Surrogate-model predictions

With ML-estimated HSE06, we obtain for N at a site normally held by O next to a single As atom replacing O in bixbyite Y2O3 a complex binding energy, As_O(0) + N_O(0) → As_O–N_O(0) of 1.51 eV.
With surrogate HSE06, we obtain for one Ti atom in place of a host Zr atom adjacent to a single Na interstitial in monoclinic ZrO2 in P21/c a complex binding energy, Ti_Zr(0) + Na_i(+1) → Ti_Zr–Na_i(+1) of 0.36 eV.
With estimated HSE06, we obtain for P at an O site next to a Zr_La substitution in hexagonal La2O3 a binding energy with pair and constituents neutral of 2.96 eV.
Calculations on an extra, interstitial H atom beside Ti in place of one Ga atom in beta-Ga2O3 with ML-HSE06 yield a binding energy of the complex formed via Ti_Ga(0) + H_i(+1) → Ti_Ga–H_i(+1) of 0.02 eV.
Calculations on N on the C sublattice and As substituting for C on neighbouring sites in 4H-SiC with surrogate HSE06 yield a binding energy (positive if they attract) (Fermi level at the conduction band's bottom) of 0.43 eV.
Calculations on the Re_Mo-Na_i pair in molybdenite (MoS2) in P63/mmc with ML-estimated HSE06 yield a complex binding energy, Re_Mo(0) + Na_i(+1) + e⁻ → Re_Mo–Na_i(0) of -0.04 eV.
Calculations on the Mo_Zr-P_Si pair in zircon (ZrSiO4) with ML-predicted HSE06 yield a binding energy (Fermi level at mid-gap) of -0.17 eV.
With surrogate HSE06, we obtain for the Ag_W-C_i complex in 2H-WSe2 an equilibrium binding energy at the conduction band's bottom of 1.7 eV.